# ML estimates for real and hypothetical materials (not simulated directly)

Ca9In4Ga2P12 (space group C2/c) by ML-r2SCAN -> inverse volume compressibility 54 GPa